* ZnBeSi₂N₄ in I-4, gallium atom occupying a silicon lattice site (Ga_Si), in the growth that favours it most: ML-r²SCAN with HSE06 band edges (remark: further charges may be stable) E_form (E_F at midgap) 1.1 eV
* amorphous Zr84Ta16 oxide: ML-r²SCAN with HSE06's shift (remark: a learned potential made the glass; this method failed a lab check) predicted Tauc gap energy E_T 4.9 eV